# Machine-learning estimates for known or invented materials (not simulated directly)

Calculations on a-Ti₀.₆Hf₀.₄O₂/InGaAs₂ with ML-r²SCAN with hybrid band edges (remark: a learned potential made the glass; this method failed a lab check) yield a CBO (Ti₀.₆Hf₀.₄O₂ relative to InGaAs₂) of 1.77 eV.

Calculations on a-Hf₀.₉Al₀.₁O₁.₁₉N₀.₅₁/4H-SiC with ML-r²SCAN with hybrid band edges (remark: a learned potential made the glass; this method failed a lab check) yield a CBO (Hf₀.₉Al₀.₁O₁.₁₉N₀.₅₁ relative to 4H-SiC) of 0.23 eV.

With ML-r²SCAN with hybrid band edges, we obtain for a-Ti₀.₉Be₀.₁O₁.₉/4H-SiC (remark: a learned potential made the glass; this method failed a lab check) a CBO (Ti₀.₉Be₀.₁O₁.₉ relative to 4H-SiC) of -0.40 eV.

With ML-r²SCAN with hybrid band edges, we obtain for a-Ti₀.₇Ta₀.₃O₂.₁₅/SiGe (remark: a learned potential made the glass; this method failed a lab check) a CBO (Ti₀.₇Ta₀.₃O₂.₁₅ relative to SiGe) of 0.60 eV.

With ML-r²SCAN with hybrid band edges, we obtain for a-Nb₀.₉In₀.₁O₂.₄/GaSb (remark: a learned potential made the glass; this method failed a lab check) a CBO (Nb₀.₉In₀.₁O₂.₄ relative to GaSb) of 0.74 eV.

Calculations on a-Hf₀.₆P₀.₄O₁.₈/SiGe₃ with ML-r²SCAN with hybrid band edges (remark: a learned potential made the glass; this method failed a lab check) yield a CBO (Hf₀.₆P₀.₄O₁.₈ relative to SiGe₃) of 3.04 eV.

Calculations on amorphous In2O3 on GaN with ML-r²SCAN with hybrid band edges (remark: a learned potential made the glass; this method failed a lab check) yield a CBO (In₂O₃ relative to GaN) of -1.71 eV.

With ML-r²SCAN with hybrid band edges, we obtain for a-Al₀.₈Sc₀.₂O₀.₉₁N₀.₃₉/3C-SiC (remark: a learned potential made the glass; this method failed a lab check) a CBO (Al₀.₈Sc₀.₂O₀.₉₁N₀.₃₉ relative to 3C-SiC) of 2.25 eV.

With ML-r²SCAN with hybrid band edges, we obtain for a-ScYO₃/WS₂ monolayer (remark: a learned potential made the glass; this method failed a lab check) a CBO (ScYO₃ relative to WS₂) of 2.97 eV.

With ML-r²SCAN with hybrid band edges, we obtain for a-Tb₀.₈Be₀.₂O₁.₄/MoS₂ monolayer (remark: a learned potential made the glass; this method failed a lab check; 4f levels left out) a CBO (Tb₀.₈Be₀.₂O₁.₄ relative to MoS₂) of 3.50 eV.

Calculations on a-Ge₀.₉Be₀.₁O₁.₄₅/GaN with ML-r²SCAN with hybrid band edges (remark: a learned potential made the glass; this method failed a lab check) yield a CBO (Ge₀.₉Be₀.₁O₁.₄₅ relative to GaN) of 0.98 eV.

Calculations on amorphous AlLaO3 on monolayer WS2 with ML-r²SCAN with hybrid band edges (remark: a learned potential made the glass; this method failed a lab check) yield a CBO (AlLaO₃ relative to WS₂) of 3.04 eV.

With ML-r²SCAN with hybrid band edges, we obtain for a-Ca₀.₉Ga₀.₁O₁.₀₅/GaN (remark: a learned potential made the glass; this method failed a lab check) a CBO (Ca₀.₉Ga₀.₁O₁.₀₅ relative to GaN) of 1.03 eV.

With ML-r²SCAN with hybrid band edges, we obtain for a-Dy₂O₃/4H-SiC (remark: a learned potential made the glass; this method failed a lab check; 4f levels left out) a CBO (Dy₂O₃ relative to 4H-SiC) of -0.31 eV.

With ML-r²SCAN with hybrid band edges, we obtain for a-Ti₀.₇Mg₀.₃S₁.₇/WS₂ monolayer (remark: a learned potential made the glass; this method failed a lab check) a CBO (Ti₀.₇Mg₀.₃S₁.₇ relative to WS₂) of 0.42 eV.

With ML-r²SCAN with hybrid band edges, we obtain for amorphous Al0.5Ta0.5O1.22N0.52 on monolayer WSe2 (remark: a learned potential made the glass; this method failed a lab check) a CBO (Al₀.₅Ta₀.₅O₁.₂₂N₀.₅₂ relative to WSe₂) of 0.38 eV.